compound	space group	system	method	remark	result
Nb-Al-Ir-Pt compound Nb₃Al₃Ir₂Pt₄	Cm	-	ML-r²SCAN+rVV10	-	B0 232 GPa
β-In₀.₅Al₀.₅GaO₃/β-AlGa₀.₅In₀.₅O₃, (010) orientation, at the in-plane lattice constant of β-Ga₂O₃	-	-	an ML model of a dielectric-dependent hybrid with spin–orbit coupling	this method failed a lab check	valence band lineup (β-Al₀.₅In₀.₅GaO₃ measured from β-AlIn₀.₅Ga₀.₅O₃) 0.3 eV
melt-quenched amorphous Al₀.₄₃Zr₀.₄₁Pb₀.₁₁Hf₀.₀₅O₁.₆₇₅	-	-	ML-r²SCAN+rVV10	a learned potential made the glass	energy of formation ΔEf -3.3 eV per atom
orthorhombic BaTiO₃(100) on a trigonal SiO₂(01-11) substrate	-	-	ML-r²SCAN+rVV10 with HSE06 band edges	-	valence band lineup (BaTiO₃ measured from SiO₂) 1.6 eV
crystalline HfCrC2 on amorphous ZrO2 with 2 O/nm² between them	-	-	ML-r²SCAN	a learned potential made the glass; this method failed a lab check	effective work function 3.7 eV
monoclinic La₂Si₂O₇(001) covered by cubic NiAl(110)	-	-	ML-r²SCAN+rVV10 with HSE06 band edges	this method failed a lab check	n-type Schottky barrier height 2.9 eV
Ta	Im-3m	dilute Bi solute	ML-r²SCAN	-	heat of solution with respect to the pure elemental solute 0.7 eV
LiCuO (lithium copper oxide)	I4/mmm	(001) facet	ML-r²SCAN+U	-	surface energy per unit area 0.6 J/m^2
P63mc BeO(10-10) on P42/nmc ZrO2(001)	-	-	ML-r²SCAN+rVV10 with HSE06 band edges	-	valence band lineup (BeO measured from ZrO₂) 0.5 eV
Ga₃Y on an amorphous SiO₂ substrate	-	-	ML-r²SCAN	a learned potential made the glass	unrelaxed interfacial separation energy per unit area 0.9 J/m^2
film of amorphous Hf₀.₈Ca₀.₂O₁.₁N₀.₄₇ on GaN	-	-	ML-r²SCAN with hybrid band edges	a learned potential made the glass; this method failed a lab check	conduction band offset (Hf₀.₈Ca₀.₂O₁.₁N₀.₄₇ relative to GaN) 1.3 eV
Y₃AlSi₅ON₁₀	P2	-	ML-r²SCAN	-	εs 15
Pd₆Se (palladium selenide)	Pnma	-	ML-r²SCAN	-	modulus of rigidity (G) 29 GPa
amorphous Ti64Ba36 oxide	-	-	ML-r²SCAN+rVV10	a learned potential made the glass	energy of formation ΔEf -3.4 eV per atom
Sr₂Ca₂ZrAlAu₄	C2/c	-	ML-r²SCAN	-	B0 51 GPa
Nb-Ni-Rh compound NbNi₄Rh	F-43m	(110) facet	ML-r²SCAN	-	surface energy per unit area 2.6 J/m^2
Mn₃F₈ (manganese fluoride)	Cc	-	ML-r²SCAN+U, with HSE06's ε∞	-	εs 6.4
Mn-Pd-Sn compound Mn₃PdSn₃	C2/m	(13-1) facet	ML-r²SCAN	-	workfunction 4.3 eV
tungsten in aluminum at 800 K	-	-	ML-r²SCAN	-	Gibbs free energy of grain boundary segregation -0.3 eV
MgAl₂Sb₂Te	Imm2	-	ML-r²SCAN+rVV10	-	electron effective mass m* 0.4 m0
La₈AlB₇N₁₆	P2₁/m	-	ML-HSE	-	εs 24
Bi₃TeSe₂I₃	P422	-	ML-r²SCAN+rVV10	-	modulus of rigidity (G) 10 GPa
InP₀.₆₂₅As₀.₃₇₅/Al₀.₆₈₇₅In₀.₃₁₂₅P, (001) orientation, at the in-plane lattice constant of GaAs	-	-	ML-HSE06 with spin–orbit coupling	this method failed a lab check	conduction band lineup (In₀.₃₁₂₅Al₀.₆₈₇₅P measured from InAs₀.₃₇₅P₀.₆₂₅) 0.4 eV
cubic ScPdSb(110) on a hexagonal MoS₂(0001) substrate	-	-	ML-r²SCAN+rVV10 with HSE06 band edges	-	valence band lineup (ScPdSb measured from MoS₂) 1.1 eV
amorphous Sb22Si6S59Te13	-	-	ML-r²SCAN+D3	a learned potential made the glass	estimated gap without tail states 1.4 eV
ErTeH₃PdSeO₇	P1	-	ML-r²SCAN	-	formation energy -1.4 eV per atom
Rb2PbCl6	Fm-3m	-	ML-r²SCAN+rVV10	-	formation energy -1.6 eV per atom
Fm-3m PbS(100) on Pnma Sr2Sn(100)	-	-	ML-r²SCAN+rVV10	this method failed a lab check	work of separation 0.9 J/m^2
Ba3Br2Cl2	C2/c	-	ML-r²SCAN+rVV10	-	formation energy -2.4 eV per atom
SnO monolayer supported on CoSi₂(110)	-	-	ML-r²SCAN+rVV10 with HSE06 band edges	this method failed a lab check	n-type Schottky barrier height 1.6 eV
YAg in contact with c-BN(001)	-	-	ML-r²SCAN with HSE06 band edges	this method failed a lab check	n-type Schottky barrier height 3.3 eV
SrMg2Ga2N4	C2/m	(100) surface	ML-GGA-PBEsol	-	ionization energy 3.2 eV